ML-r²SCAN shifted to the HSE06 gap predicts that Mg3Zr3MnBiO14 (No. 1) has a direct absorption at 589 nm of 3 per μm.
ML-r²SCAN shifted to the HSE06 gap gives SrCa2MgGe2O8 (No. 5) a direct absorption at 589 nm of 0 per μm.
ML-r²SCAN shifted to the HSE06 gap predicts that Sc6SeO12 (R-3) has a direct absorption at 589 nm of 0 per μm.
ML-r²SCAN shifted to the HSE06 gap gives Ca4LuZr4RuO16 (C2221) a direct absorption at 589 nm of 0 per μm.
ML-r²SCAN+U shifted to the HSE06 gap gives MnAl2HfO6 (No. 146) a direct absorption at 589 nm of 0 per μm.
ML-r²SCAN+rVV10 shifted to the HSE06 gap gives LiTlSe (No. 129) a direct absorption at 589 nm of 3 per μm.
ML-r²SCAN+rVV10 shifted to the HSE06 gap gives C5H3AgBrNO3As (No. 15) a direct absorption at 589 nm of 0 per μm.
ML-r²SCAN+rVV10 shifted to the HSE06 gap gives ZnGa2HfS6 (No. 2) a direct absorption at 589 nm of 0 per μm.
ML-r²SCAN shifted to the HSE06 gap gives chromium carbodiimide (No. 167) a direct absorption at 589 nm of 0 per μm.
ML-r²SCAN shifted to the HSE06 gap gives Ra4La3YNb2O16 (Cc) a direct absorption at 589 nm of 0 per μm.
ML-r²SCAN shifted to the HSE06 gap gives Zn2ZrO4 (No. 95) a direct absorption at 589 nm of 0 per μm.
ML-r²SCAN shifted to the HSE06 gap gives Na3UPu2S6 (C2/m) a direct absorption at 589 nm of 16 per μm.
ML-r²SCAN shifted to the HSE06 gap predicts that NaBa3PaSe6 (R-3c) has a direct absorption at 589 nm of 0 per μm.
ML-r²SCAN+U+rVV10 shifted to the HSE06 gap predicts that CsInVCl6 (No. 149) has a direct absorption at 589 nm of 0 per μm.
ML-r²SCAN+rVV10 shifted to the HSE06 gap gives CaLaAgTe2S (No. 63) a direct absorption at 589 nm of 1 per μm.
ML-r²SCAN+rVV10 shifted to the HSE06 gap predicts that C15H8P5GaO (No. 2) has a direct absorption at 589 nm of 0 per μm.